All values below are estimates from a machine-learned model of what the named method would give, not calculations or measurements. Some random noise has been added.

The ML-predicted HSE06 number for the pair binding strength (energy by which the neutral pair lies below its separate neutral constituents) of the nearest-neighbour configuration of Ag at a site normally held by Si and interstitial Cu in Si (Fd-3m) is 1.37 eV.
According to ML-predicted HSE06, the pair binding energy for interstitial Cl in the first coordination shell of the Cr_i defect in silicon (remark: all defects neutral) equals 0.2 eV.
System: the Al_i defect in the first coordination shell of interstitial Co in SiGe; functional: ML-predicted HSE06; neutral binding energy (referenced to the two isolated neutral defects, positive if pairing is favoured): 1.2 eV.
In this work, the binding energy (drop in energy from two distant neutral defects to one neutral pair) for the nearest-neighbour pair of F substituting for Si and the Se_Si substitutional defect in silicon at the ML-predicted HSE06 level is 2.23 eV.
We consider Co on the Si sublattice and substitutional S on the Ge site on neighbouring sites in SiGe, ordered as zinc blende (the real alloy is random), for which the ML-predicted HSE06 pair binding energy (neutral charge states, negative if unbound) is 2.08 eV.
The binding energy (neutral pair relative to its separate neutral parts, positive if bound) obtained with ML-predicted HSE06 for the first-neighbour pair formed by substitutional Fe on the Ge site and substitutional As in Ge (Fd-3m) is 1.46 eV.
For the pair binding energy (neutral charge states, negative if unbound) for the Li-on-Ge substitution in the first coordination shell of substitutional W in Ge (Fd-3m), the ML-predicted HSE06 value is 1.5 eV.
Going by ML-predicted HSE06, the pair binding energy for SiGe, ordered as zinc blende (the real alloy is random) with the Co interstitial sitting right next to an interstitial Co atom (remark: all defects neutral) should be 1.08 eV.
Entry for a cluster of two B and one Al substituted next to a vacancy in Ge: ML-predicted HSE06 total binding energy (fully separated minus clustered, neutral charge states throughout) = 0.3 eV.
The binding energy (drop in energy from two distant neutral defects to one neutral pair) for the 1NN complex of the C_i defect with one Mo atom in place of a host Ge atom in germanium, according to ML-predicted HSE06, is 3.0 eV.
For the Li_i defect paired with substitutional Pt at nearest-neighbour distance in silicon, the binding energy (separated minus paired, all defects neutral) at the ML-predicted HSE06 level of theory is 1.7 eV.
Next is the N_i defect and a single Mg atom replacing Ge side by side in SiGe, ordered as zinc blende (the real alloy is random), where ML-predicted HSE06 puts the neutral-pair binding energy at about 2.24 eV.
For a complex of Pt substituting for Si and substitutional Sr at nearest-neighbour separation in Si, ML-predicted HSE06 gives the association energy (energy released on pairing, with all species neutral) as 1.4 eV.
For an interstitial vanadium atom bound to a vacant site bordered by four C in substitutional positions in Si (remark: all defects neutral), the ML-predicted HSE06 interstitial-to-cluster binding energy is about 3.25 eV.
Modelling the vacancy-centred P2TeV cluster in Ge (Fd-3m) (remark: all defects neutral) with ML-predicted HSE06, one finds that the overall binding energy is 5.4 eV.
